Predictions of a model fitted to DFT for materials that may not exist (not simulated directly):

NaAl2NbN4 [P2/m] by ML-DFT (r2SCAN) => formation energy per atom -1.13 eV atom⁻¹
In2VO4(AsO4) [Pmc21] by ML-r2SCAN0 => formation energy per atom -1.94 eV atom⁻¹